# ML estimates (not simulated directly)

We ran ML-r2SCAN meta-GGA on the (331) surface of S2KSe [Fm-3m] and found that its γ$_{surf}$ is 0.1 J/m2.
We ran ML-r2SCAN meta-GGA on a (201)-oriented tetragonal HfTi$_2$PdN surface [P4/mmm] and found that its γ$_{surf}$ is 2.3 J/m2.
When a (010)-oriented orthorhombic Ba$_3$Cu$_4$Ga$_4$ surface [Immm] is calculated with ML-r2SCAN meta-GGA, the γ$_{surf}$ is 0.7 J/m2.
When a (101)-oriented monoclinic Ag$_2$MgSiTeSe$_3$ surface [Cm] is calculated with ML-r2SCAN meta-GGA, the γ$_{surf}$ is 0.3 J/m2.
We ran ML-r2SCAN meta-GGA on a (010)-oriented orthorhombic ZnAsSbTe surface [Pmn2$_1$] and found that its γ$_{surf}$ is 0.2 J/m2.
When a (0001)-oriented hexagonal Y$_2$ZrCB$_5$ surface [P$\bar{6}$m2] is calculated with ML-r2SCAN meta-GGA, the γ$_{surf}$ is 2.4 J/m2.
We ran ML-r2SCAN meta-GGA on a (10$\bar{1}$4)-oriented hexagonal Sc surface [P6$_3$/mmc] and found that its γ$_{surf}$ is 1.4 J/m2.
We ran ML-r2SCAN meta-GGA on a (21$\bar{3}$1)-oriented rhombohedral Mg$_2$Ga$_3$Si surface [R$\bar{3}$m] and found that its γ$_{surf}$ is 0.6 J/m2.
We ran ML-r2SCAN meta-GGA on a (211)-oriented orthorhombic Sc$_5$Nb$_5$Ge$_6$ surface [Amm2] and found that its γ$_{surf}$ is 1.8 J/m2.
We ran ML-r2SCAN+rVV10 on the (210) surface of ZnGa2Cl4 [P21/c] and found that its γ$_{surf}$ is 0.2 J/m2.
We ran ML-r2SCAN meta-GGA on a (104)-oriented tetragonal Ba$_3$PtO$_4$ surface [I4/mmm] and found that its γ$_{surf}$ is 0.8 J/m2.
We ran ML-r2SCAN+U+rVV10 on a (10$\bar{1}$4)-oriented rhombohedral SrBe(SeO$_3$)$_2$ surface [R$\bar{3}$] and found that its γ$_{surf}$ is 0.4 J/m2.
We ran ML-r2SCAN meta-GGA on a (100)-oriented orthorhombic K$_3$Ag$_5$S$_2$O$_2$ surface [Ccc2] and found that its γ$_{surf}$ is 0.4 J/m2.
When a (211)-oriented tetragonal Yb$_{16}$Al$_8$Sb$_8$Se$_9$S$_3$ surface [P4mm] is calculated with ML-r2SCAN meta-GGA, the γ$_{surf}$ is 0.7 J/m2.
We ran ML-r2SCAN meta-GGA on a (001)-oriented monoclinic Tm$_5$Pb$_3$Ga surface [C2/m] and found that its γ$_{surf}$ is 1.0 J/m2.
When a (100)-oriented orthorhombic BaAg$_2$SnTe$_4$ surface [Ama2] is calculated with ML-r2SCAN+rVV10, the γ$_{surf}$ is 0.4 J/m2.